| crystal | symmetry | system | theory | remark | result |
|---|---|---|---|---|---|
| tetragonal barium tritelluride | P4̄2₁m | substitutional Sb on the Te site | ML-r2SCAN+rVV10 with HSE06 band edges | further charges may be stable | donor level (+/0) above Ev 0.38 eV |
| amorphous silicon scandium oxide (Si₀.₆₆Sc₀.₃₄O₁.₈₃) | - | - | ML-r2SCAN | a learned potential made the glass | energy of formation per atom -3.14 eV per atom |
| Cd2TeSe | I-42d | F on Se's site, in the growth that favours it most | ML-r2SCAN+rVV10 with HSE06 band edges | further charges may be stable | energy of defect formation with the Fermi level at the gap centre 0.87 eV |
| InSb₀.₁₂₅P₀.₈₇₅/Ga₀.₂₅In₀.₇₅As heterostructure, (001) orientation, at the in-plane lattice constant of InP | - | - | ML-HSE06 + spin-orbit coupling | this method failed a lab check | CBO (In₀.₇₅Ga₀.₂₅As relative to InP₀.₈₇₅Sb₀.₁₂₅) -0.34 eV |